Crystal  Symmetry  Method  Hole DOS mass m$_{dh}$ [m_e]
monoclinic C$_{11}$H$_{15}$NO$_{2}$  P2$_{1}$, No. 4  ML-r2SCAN+rVV10  9.6
triclinic CrNb$_{8}$Mo$_{3}$O$_{32}$  P1, No. 1  ML-r2SCAN  7.8
orthorhombic ZnKP$_{3}$  Fmmm, No. 69  ML-r2SCAN+rVV10  1.39
monoclinic GaSbSe  Pm, No. 6  ML-r2SCAN+rVV10  1.16